ML-r2SCAN+rVV10 predicts that Ir(111) on MgF2(110) (rutile structure) (remark: this method failed a lab check) has a work of interfacial separation per unit area of 0.57 J/m2.
ML-r2SCAN+rVV10 gives the cobalt(0001)/N-terminated ditantalum nitride (−12−11) interface (remark: this method failed a lab check) a work of interfacial separation per unit area of 3.65 J/m2.